Machine-learning estimates, not calculations

Calculations on Cu on Hf's site next to a vacancy of Hf in monoclinic HfO2 with ML-estimated HSE06 yield a neutral binding energy of 1.24 eV.
Calculations on one Si atom in an interstitial position as a nearest neighbour of an extra Si atom between lattice sites in silicon with ML-estimated HSE06 (remark: shallow levels aren't counted) yield a ε(+1/0) referenced to the valence band edge of 0.37 eV.
With ML-predicted HSE06, we obtain for F atom at an interstitial site in the +1 charge state in bulk 2H-WSe2 an activation energy for migration of 1.78 eV.
With surrogate HSE06, we obtain for the V_Al-Na_i complex in sapphire (Al2O3) an equilibrium binding energy at the conduction band's bottom of 2.03 eV.
With ML-predicted HSE06, we obtain for Mn at a site normally held by Ga immediately neighbouring a single Mo atom replacing Ga in monoclinic Ga2O3 (remark: shallow levels aren't counted) a transition level above valence band (+2/+1) of 1.94 eV.
Calculations on mobile interstitial As in the +1 charge state in ZrO2 in P21/c (monoclinic) with ML-estimated HSE06 yield an activation energy for migration of 2.53 eV.
Calculations on chlorine substituting for carbon next to oxygen replacing a silicon atom in 3C-SiC with surrogate HSE06 yield a binding energy (positive if they attract) (Fermi level at mid-gap) of 2.34 eV.
With ML-HSE06, we obtain for F on C's site next to a vacancy of C in diamond (remark: shallow levels aren't counted) a transition level above valence band (+1/0) of 1.86 eV.
With ML-predicted HSE06, we obtain for Li occupying one Ga site next to Ni at a site normally held by Ga in wurtzite GaN in P63mc (remark: shallow levels aren't counted) a +1/0 ionization level above the VBM of 0.23 eV.
With surrogate HSE06, we obtain for substitutional In on the Ga sublattice next to a Ga interstitial in crystalline InGaZnO4, with Ga and Zn ordered in rows a binding energy (attraction positive) for In_Ga(0) + Ga_i(+3) → In_Ga–Ga_i(+3) of 0.12 eV.
With ML-predicted HSE06, we obtain for the first-neighbour pair formed by P at a site normally held by Ti and the Mg_Ti substitutional defect in anatase TiO2 a binding energy (positive if they attract) (Mg_Ti(0) + P_Ti(+1) → Mg_Ti–P_Ti(+1)) of 0.62 eV.
With ML-estimated HSE06, we obtain for a complex of nitrogen at an antimony site and a carbon atom at an interstitial site in zinc-blende GaSb in F-43m (remark: shallow levels aren't counted) a charge transition level (+2/0) below the conduction band minimum of 0.72 eV.
Calculations on substitutional Mn on the In sublattice diffusing with a In vacancy, q = -3 in bixbyite In2O3 with ML-HSE06 yield a migration energy of 2.03 eV.
With ML-predicted HSE06, we obtain for the Al_Zr substitutional defect as a nearest neighbour of As substituting for O in Hf0.5Zr0.5O2 in hafnia's polar orthorhombic form, with Hf and Zr in alternate (001) planes a complex binding energy, Al_Zr(-1) + As_O(-1) → Al_Zr–As_O(-2) of 0.48 eV.
Calculations on an extra, interstitial Cl atom next to an extra, interstitial F atom in c-BAs with surrogate HSE06 (remark: shallow levels aren't counted) yield a transition level above valence band (-1/-2) of 1.73 eV.
With surrogate HSE06, we obtain for C on Si's site next to interstitial Li in α-quartz SiO2 a binding energy (attraction positive) for C_Si(0) + Li_i(+1) → C_Si–Li_i(+1) of 0.23 eV.
Calculations on Re migration by the interstitial mechanism in InGaAs2 in P-4m2 (ordered zinc-blende, charge +3) with estimated r2SCAN yield a kinetic barrier to long-range diffusion of 1.18 eV.
With ML-HSE06, we obtain for an empty Ga lattice site and a single Na interstitial on neighbouring sites in zinc-blende GaAs in F-43m a binding energy (positive if they attract) (v_Ga(-3) + Na_i(+1) → v_Ga–Na_i(-2)) of 1.54 eV.
Calculations on substitutional P on the O sublattice diffusing with a O vacancy in charge state -1 in ZnO in P63mc (wurtzite) with surrogate r2SCAN yield a migration energy of 2.93 eV.
Calculations on a complex of nitrogen at a fluorine site and a silicon atom occupying a calcium site in cubic CaF2 with ML-estimated HSE06 yield a binding energy (positive if they attract) (between neutral defects) of 8.27 eV.
With ML-HSE06, we obtain for the P-on-Zn substitution immediately neighbouring Zr on the Zn sublattice in zinc-blende ZnS (remark: shallow levels aren't counted) a position of the +1/0 level above the VBM of 2.47 eV.